Ac5As4P (space group Immm)
functional: ML-r2SCAN+rVV10
κph,min: 0.488 W m⁻¹ K⁻¹

Sb₈As₂₁Ir₃₂Se₃Br₁₆ (space group Cmcm, orthorhombic)
functional: ML-r2SCAN
remark: probably metallic, and in good metals electrons carry most of the heat
κph,min: 0.469 W m⁻¹ K⁻¹

W₃Y (space group Pm-3n, cubic)
functional: ML-r2SCAN
remark: probably metallic, and in good metals electrons carry most of the heat
κph,min: 0.726 W m⁻¹ K⁻¹

Hf10Zr3InGe7 (space group I422)
functional: ML-r2SCAN
remark: probably metallic, and in good metals electrons carry most of the heat
κph,min: 0.773 W m⁻¹ K⁻¹

Sr₃La₅In₃Ga₄Rh₈ (space group Pm, monoclinic)
functional: ML-r2SCAN
remark: probably metallic, and in good metals electrons carry most of the heat
κph,min: 0.506 W m⁻¹ K⁻¹

Sr₃AuGa₅ (space group P-62m, hexagonal)
functional: ML-r2SCAN
remark: probably metallic, and in good metals electrons carry most of the heat
κph,min: 0.543 W m⁻¹ K⁻¹

C₁₀H₈Br₂CdN₂ (space group Pban, orthorhombic)
functional: ML-r2SCAN+rVV10
κph,min: 0.651 W m⁻¹ K⁻¹

MnMg7 (space group Fm-3m)
functional: ML-r2SCAN
remark: probably metallic, and in good metals electrons carry most of the heat
κph,min: 0.90 W m⁻¹ K⁻¹

Pd₃In (space group P6₃/mmc, hexagonal)
functional: ML-r2SCAN
remark: probably metallic, and in good metals electrons carry most of the heat
κph,min: 0.727 W m⁻¹ K⁻¹

Ge16S3 (space group R-3m)
functional: ML-r2SCAN+rVV10
κph,min: 0.754 W m⁻¹ K⁻¹

Rb₂ZnO₂ (space group I4/mmm, tetragonal)
functional: ML-r2SCAN+U
κph,min: 0.478 W m⁻¹ K⁻¹

CoRh4Pt5 (space group P4/mmm)
functional: ML-r2SCAN
remark: probably metallic, and in good metals electrons carry most of the heat
κph,min: 0.95 W m⁻¹ K⁻¹

Sn₂VO₆ (space group P2₁/c, monoclinic)
functional: ML-r2SCAN+U
κph,min: 1.59 W m⁻¹ K⁻¹

La2Ni3PtAs4 (space group P-4m2)
functional: ML-r2SCAN
remark: probably metallic, and in good metals electrons carry most of the heat
κph,min: 0.779 W m⁻¹ K⁻¹

Cu₂Sb₃S (space group Pm, monoclinic)
functional: ML-r2SCAN
remark: probably metallic, and in good metals electrons carry most of the heat
κph,min: 0.517 W m⁻¹ K⁻¹

Mn₂Au₉Sn (space group P4/mmm, tetragonal)
functional: ML-r2SCAN
remark: probably metallic, and in good metals electrons carry most of the heat
κph,min: 0.442 W m⁻¹ K⁻¹

VIr2Nb8 (space group Immm)
functional: ML-r2SCAN
remark: probably metallic, and in good metals electrons carry most of the heat
κph,min: 0.95 W m⁻¹ K⁻¹

Y₄AgNi₃ (space group R-3m, rhombohedral)
functional: ML-r2SCAN
remark: probably metallic, and in good metals electrons carry most of the heat
κph,min: 0.662 W m⁻¹ K⁻¹

Ti6InBi (space group Amm2)
functional: ML-r2SCAN
remark: probably metallic, and in good metals electrons carry most of the heat
κph,min: 0.810 W m⁻¹ K⁻¹

YIr₂S₂ (space group I4/mmm, tetragonal)
functional: ML-r2SCAN
remark: probably metallic, and in good metals electrons carry most of the heat
κph,min: 0.772 W m⁻¹ K⁻¹

rubidium monosilicide (RbSi) (space group P-43n, cubic)
functional: ML-r2SCAN
κph,min: 0.346 W m⁻¹ K⁻¹

AcBiSe₃ (space group Pnma, orthorhombic)
functional: ML-r2SCAN
κph,min: 0.404 W m⁻¹ K⁻¹

Y₃Cu₄Si₃Sb₃Pd₁₈ (space group Cc, monoclinic)
functional: ML-r2SCAN
remark: probably metallic, and in good metals electrons carry most of the heat
κph,min: 0.760 W m⁻¹ K⁻¹

Sr4LaSi3 (space group I4/mcm)
functional: ML-r2SCAN
remark: probably metallic, and in good metals electrons carry most of the heat
κph,min: 0.538 W m⁻¹ K⁻¹

Fr₆Be₉Pb₂S₁₆ (space group Ibam, orthorhombic)
functional: ML-r2SCAN
κph,min: 0.450 W m⁻¹ K⁻¹

AmSb₉Ir₃Se₂I₁₁ (space group P2₁/m, monoclinic)
functional: ML-r2SCAN+rVV10
κph,min: 0.276 W m⁻¹ K⁻¹

Li₂P₂S₆ (space group P2₁/m, monoclinic)
functional: ML-r2SCAN
κph,min: 0.608 W m⁻¹ K⁻¹

LaMnCoC₂ (space group I-4m2, tetragonal)
functional: ML-r2SCAN
remark: probably metallic, and in good metals electrons carry most of the heat
κph,min: 1.27 W m⁻¹ K⁻¹

KAlF4 (space group C2/m)
functional: ML-r2SCAN
κph,min: 1.19 W m⁻¹ K⁻¹

Zr₄Ta₃VCo₂Pt₆ (space group Fm-3m, cubic)
functional: ML-r2SCAN
remark: probably metallic, and in good metals electrons carry most of the heat
κph,min: 0.784 W m⁻¹ K⁻¹

Zr₂Ti₃Ge (space group P6₃/mmc, hexagonal)
functional: ML-r2SCAN
remark: probably metallic, and in good metals electrons carry most of the heat
κph,min: 0.95 W m⁻¹ K⁻¹

CrMg₁₆Ga₁₂ (space group I-43m, cubic)
functional: ML-r2SCAN
remark: probably metallic, and in good metals electrons carry most of the heat
κph,min: 0.756 W m⁻¹ K⁻¹